Surrogate-model predictions for materials that may not exist (not simulated directly).

* Li2Y3Pt3 (P63/mcm), (0001) surface: ML-r²SCAN surface energy 0.98 J/m2
* CaBaSi(100) (Pnma): ML-r²SCAN surface energy 0.57 J/m2